ML estimates for materials that may not exist (not simulated directly)

In0.125Al0.875N/Al0.3125Ga0.6875N on AlN(0001)
functional: ML-HSE06 + SOC
remark: this method failed a lab check
band offset CBM(second layer) − CBM(first layer): -0.2 eV

amorphous Ti65C18Al13Nb4 oxynitride with 25% N
functional: ML-r²SCAN+rVV10
remark: a learned potential made the glass
dens.: 3.9 g/cm3